A fitted model's guesses for real and hypothetical materials (not simulated directly).

Al0.57B0.29Si0.11Sr0.03O1.54 glass was studied in ML-r2SCAN with HSE06's shift (remark: a learned potential made the glass; this method failed a lab check), where its predicted Tauc gap equals 6.38 eV. Se0.75Te0.14As0.06Au0.05 glass was studied in ML-r2SCAN with HSE06's shift (remark: a learned potential made the glass; this method failed a lab check), where its predicted Tauc gap equals 1.03 eV. Ti0.79Al0.17Zr0.04O1.92 glass was studied in ML-r2SCAN with HSE06's shift (remark: a learned potential made the glass; this method failed a lab check), where its predicted Tauc gap equals 4.06 eV. Within ML-r2SCAN with HSE06's shift, amorphous Ir90Ta10 oxide (remark: a learned potential made the glass; this method failed a lab check) is found to have a predicted Tauc gap of 3.63 eV. Within ML-r2SCAN with HSE06's shift, amorphous Si46Al37K17 oxide (remark: a learned potential made the glass; this method failed a lab check) is found to have a predicted Tauc gap of 6.23 eV. Within ML-r2SCAN with HSE06's shift, hafnium aluminum tantalum oxynitride glass (Hf0.77Al0.11Ta0.12O1.087N0.612) (remark: a learned potential made the glass; this method failed a lab check) is found to have a predicted Tauc gap of 3.48 eV. Ti0.82Ta0.18O2.09 glass was studied in ML-r2SCAN with HSE06's shift (remark: a learned potential made the glass; this method failed a lab check), where its predicted Tauc gap equals 4.07 eV. Within ML-r2SCAN with HSE06's shift, hafnium boron oxynitride glass (Hf0.71B0.29O1.026N0.553) (remark: a learned potential made the glass; this method failed a lab check) is found to have a predicted Tauc gap of 3.79 eV.